K3CrSb6W2O24 [No. 1]
functional: ML-r2SCAN+U
magnetic moment: 0.032 μB/atom